Predictions of a model fitted to DFT for known or invented materials (not simulated directly)

B12H8O2As in P2_1, #4 / ML-r²SCAN+rVV10 / me*: 5 m_e
Li2SnTeO6 in P-31c, #163 / ML-r²SCAN / me*: 0.5 m_e